Neural-network predictions for known or invented materials (not first-principles results)

ML-r²SCAN run on Sr6Au(CN2)2N3 (P21212) finished: ΔH_f = -0.86 eV/atom
ML-r²SCAN run on SnRu3Al2 (Fmmm) finished: shear modulus = 108 GPa
ML-r²SCAN+U and HSE06 run on nickel ultraphosphate (NiP₄O₁₁) (P2₁/c) finished: low-frequency dielectric constant = 4.64
ML-r²SCAN+rVV10 run on ordered Hf₁.₅Ti₁.₅Ru₄Ge(101̄4) surface (R3m) finished: surface formation energy = 3.05 J m-2
ML-r²SCAN+rVV10 with HSE06 band edges run on orthorhombic KAs(001)/tetragonal SnO₂(110) junction, coincidence cell 3 finished: VBM of KAs relative to SnO₂ = 3.32 eV
ML-r²SCAN run on copper (Cu), Te in dilute solid solution finished: solution enthalpy referenced to the pure solute element = 1.29 eV
an ML model of the study of a defect (r²SCAN, against HSE06's band edges, with one trapped carrier's self-interaction removed) run on monoclinic zinc tungstate, zinc-site lithium (Li_Zn) (remark: further charges may be stable) finished: formation energy of the defect with the Fermi level at mid-gap, under growth conditions that favour it = 0.39 eV
ML-HSE06+SOC run on interface of Si₀.₇₅Ge₀.₁₂₅Sn₀.₁₂₅ with Si₀.₆₂₅Ge₀.₃₇₅ (substrate: Si₀.₅Ge₀.₅(001)) (remark: this method failed a lab check) finished: VBM of Si₀.₇₅Ge₀.₁₂₅Sn₀.₁₂₅ relative to Si₀.₆₂₅Ge₀.₃₇₅ = 0.15 eV
ML-r²SCAN run on amorphous Se60Y32Sr8 oxide (remark: a learned potential made the glass) finished: estimated bandgap with tail states = 3.41 eV
ML-r²SCAN run on amorphous SiO2/HfO2 with an oxide layer of 75% Dy and 25% Pr (remark: a learned potential made the glass; this method failed a lab check; the HfO2 is largely crystalline) finished: threshold voltage shift ΔV_th = -0.449 V
ML-DD-RSH-CAM run on SbO₅As (P2₁2₁2₁), antimony-site silicon (Si_Sb) (remark: further charges may be stable) finished: (1−/0) acceptor level above the valence band = 3.25 eV
ML-r²SCAN run on amorphous SiO₂/HfO₂ stack with an oxide layer whose cations are 50% silver and 50% thorium (remark: a learned potential made the glass; this method failed a lab check; the HfO2 is largely crystalline) finished: threshold voltage shift ΔV_th = -0.761 V
ML-r²SCAN+rVV10 run on P212121 GeF2(011) on P21/m TaS3(10-1) (remark: this method failed a lab check) finished: work of separation = 0.21 J m-2
ML-r²SCAN run on SnSb₂PbF₁₄ (P2/c) finished: electron effective mass m* = 1.34 mₑ
ML-HSE06 run on IrRhRb₃I₉ (P6̄m2) finished: estimated band gap E_g = 1.90 eV
ML-HSE06 run on Sr3SnO5 (P4/ncc) finished: estimated band gap E_g = 3.60 eV
ML-r²SCAN+rVV10 run on ThK₂Cl₆ (P2₁/c) finished: m_h* = 8.7 mₑ
ML-r²SCAN+rVV10 run on ThPd₂Ac₄Te₈ (P2₁/c) finished: shear modulus = 22.4 GPa
ML-r²SCAN+rVV10 run on melt-quenched amorphous silicon-carbon-hydrogen (20 at.% Si, 66 at.% C and 14 at.% H, density 2.129 g/cm³) (remark: a learned potential made the glass) finished: ΔE_f = 0.41 eV/atom
ML-r²SCAN+rVV10 with HSE06 band edges run on Pd(111)–ML ZrS₃ interface (remark: this method failed a lab check) finished: Schottky barrier height for electrons = 0.43 eV
ML-r²SCAN run on ordered Ga₃Ni₅Sn₁.₇₅Ge₀.₂₅ (Ima2) finished: ΔH_f = -0.28 eV/atom
ML-r²SCAN+rVV10 run on amorphous W78Hf22 oxynitride with 22% N (remark: a learned potential made the glass) finished: volumetric mass density = 7.10 g/cc
ML-HSE06 run on C2H6CoO6 (P21/c), (10-1) surface, from the bulk band edges finished: ionisation energy = 6.72 eV
ML-r²SCAN+rVV10 run on CoScSr(001) surface (P4/nmm) finished: E_vac − E_F = 2.77 eV